Approximate values: calculated results with some random noise added.

As for P in place of As at the interface of In0.25Ga0.75As on GaAs(001) (1.56×10¹⁴ per cm²), the energy to transfer the dopant from the In0.25Ga0.75As interior to the interface with approximate DFT (r2SCAN) comes out at about 0.0 eV.
The table lists the approximate DFT (r2SCAN) energy to transfer the dopant from the AlAs interior to the interface for substitutional In on the Al or Ga site at the AlAs/GaAs(001) heterointerface (1.56×10¹⁴ cm⁻²) as about 0.0 eV.
The entry for substitutional Mn on the Ga or In site at the In0.5Ga0.5As/InP(001) heterointerface (1.43×10¹⁴ cm⁻²) records the approximate DFT (r2SCAN) energy to transfer the dopant from the InP interior to the interface as about -0.10 eV.
Question: For a substitutional In impurity (Ge or Si site) at the Ge-on-Si(110) interface (1.59×10¹⁴ cm⁻²), what is the impurity energy at the interface relative to the Si interior in approximate hybrid DFT (HSE06)? Answer: -0.49 eV.
Turning to substitutional In on the Al or Ga site at the Al0.25Ga0.75As/GaAs(001) heterointerface (0.78×10¹⁴ cm⁻²), the approximate DFT (r2SCAN) energy to transfer the dopant from the Al0.25Ga0.75As interior to the interface amounts to -0.04 eV.
Approximate DFT (r2SCAN) | Pb in place of Ge or Si at the interface of Si0.5Ge0.5 on Si(001) (0.84×10¹⁴ per cm²) (remark: the alloy is an ordered stand-in) | impurity energy at the interface relative to the Si interior | about -0.1 eV
Result for substitutional Sc on the Ga or In site at the In0.5Ga0.5P/GaAs(001) heterointerface (1.56×10¹⁴ cm⁻²), approximate hybrid DFT (HSE06) level, energy to transfer the dopant from the In0.5Ga0.5P interior to the interface: 0.17 eV.
